Learned estimates of DFT results for real and hypothetical materials (not simulated directly):

According to ML-r²SCAN, Hf12Al2B3N10 [P-42m] has a reflectance (550 nm) of 50.0 %.

According to ML-r²SCAN, Y8Nb2V2CS7 [R-3m] has a reflectance (550 nm) of 41.6 %.

At the ML-r²SCAN level, Ta5Cr3 [Cmmm] shows a reflectance (550 nm) of 55.0 %.

At the ML-r²SCAN level, Sc3AuCAs [P-3m1] shows a reflectance (550 nm) of 50.4 %.

At the ML-r²SCAN level, MgPdPt6 [P4/mmm] shows a reflectance (550 nm) of 71.2 %.

At the ML-r²SCAN level, Ca12LaScFe5Ru5 [Cmmm] shows a reflectance (550 nm) of 50.4 %.

According to ML-r²SCAN, Y5Mg5Al2Fe2Au2 [I4/mcm] has a reflectance (550 nm) of 59.3 %.

According to ML-r²SCAN, ordered Sr0.5Ca1.5Ga [Pmc2_1] has a reflectance (550 nm) of 56.8 %.

According to ML-r²SCAN+rVV10, Ca2YAuAs2 [P-6m2] has a reflectance (550 nm) of 40.1 %.

At the ML-r²SCAN level, Pd4AuTe [Cmmm] shows a reflectance (550 nm) of 58.4 %.

At the ML-r²SCAN level, La2AgAl [Pmm2] shows a reflectance (550 nm) of 61.2 %.

According to ML-r²SCAN, NaRh3Ge2 [Imma] has a reflectance (550 nm) of 51.4 %.

At the ML-r²SCAN level, La3Al2Ga3Ni2 [Ima2] shows a reflectance (550 nm) of 55.8 %.

At the ML-r²SCAN level, GdS4 [P4/mbm] shows a reflectance (550 nm) of 27.4 %.

At the ML-r²SCAN level, SrPd2GaGe [P4/nmm] shows a reflectance (550 nm) of 67.9 %.

At the ML-r²SCAN level, Mn4Pd7Pt [P-1] shows a reflectance (550 nm) of 59.4 %.